Predictions of a model fitted to DFT for possibly hypothetical materials

## tetragonal Ge4Ru3Si2 in I-4, V_Si^{0} center, Si-rich
ML-r²SCAN results
formation energy: 1.8 eV

## orthorhombic HfLaNbO5 in Cmc2_1, V_O^{0} center, O-rich
ML-r²SCAN+U results
formation energy: 6.2 eV

## Y2Se3 in R-3c, neutral Se vacancy, Se-rich
ML-r²SCAN+rVV10 results
formation energy: 4.8 eV

## Y2Ir2O7 in Pnnm, neutral O vacancy, O-rich
ML-r²SCAN results
formation energy: 3.4 eV

## CuInP4 in F222, neutral P vacancy, P-rich
ML-r²SCAN results
formation energy: 1.7 eV

## cubic trivanadium silicide (V3Si) in Pm-3n, v_V^{0} center, V-rich
ML-r²SCAN results
formation energy: 2.5 eV

## cubic InIr2Mn in Fm-3m, V_Mn^{0} center, Mn-rich
ML-r²SCAN results
formation energy: 1.9 eV

## monoclinic AsSb3Sr8Te2 in C2, V_Te^{0} center, Te-rich
ML-r²SCAN+rVV10 results
formation energy: 4.6 eV

## hexagonal CHfPTa in P6_3mc, V_Ta^{0} center, Ta-rich
ML-r²SCAN results
formation energy: 4.4 eV

## MoAl6 in Cmcm, neutral Mo vacancy, Mo-rich
ML-r²SCAN results
formation energy: 2.8 eV

## monoclinic Ir3Mg5S12 in P2/m, V_Mg^{0} center, Mg-rich
ML-r²SCAN results
formation energy: 4.3 eV

## KAcTe2 in R-3m, neutral Te vacancy, Te-rich
ML-r²SCAN+rVV10 results
formation energy: 4.6 eV